Surrogate-model predictions

C2/m Pt3Si(110) on P212121 KAs(001) by ML-estimated r²SCAN+rVV10 (remark: this method failed a lab check: work of separation) => work of separation 0.94 J/m²